The (11-22) surface of Zr5Ti2B2N5 (P3m1) was studied in ML-DFT-r2SCAN, where its surface energy equals 2.12 J/m2. the (110) Ti$_5$Al$_2$ surface (#12) was studied in ML-DFT-r2SCAN, where its surface energy equals 2.02 J/m2.